These calculated values have been blurred a little, so none is exact

C at a site normally held by O paired with Nb at a site normally held by Zr at nearest-neighbour distance in m-ZrO2 was studied in approximate HSE06, where its complex binding energy, C_O(-2) + Nb_Zr(+1) → C_O–Nb_Zr(-1) equals 1.34 eV.
Within approximate HSE06, the H interstitial as a nearest neighbour of the H interstitial in monoclinic HfO2 is found to have a binding energy evaluated at the conduction band's bottom of -0.11 eV.